Estimated by a model fitted to DFT

A defect pair of Cu in an interstitial position and the O self-interstitial (Cu_i–O_i) in monoclinic HfO2 was studied in estimated HSE, where its pairing energy ((Cu_i-O_i)^{+3} formed from Cu_i^{+2} + O_i^{+1}, positive if bound) equals -0.01 eV.
Within surrogate HSE, a defect pair of Al substituting for Si and F substituting for C (Al_Si–F_C) in 4H-SiC is found to have a pairing energy (neutral defects, positive if bound) of 4.09 eV.